amorphous Ge43Sb20Te28S9 | ML-r2SCAN with HSE06's shift (remark: a learned potential made the glass; this method failed a lab check) | predicted Tauc gap 0.35 eV
NdHf<sub>4</sub>SnPPd<sub>2</sub> [P1, No. 1] | ML-DFT (PBEsol) | bulk modulus 127 GPa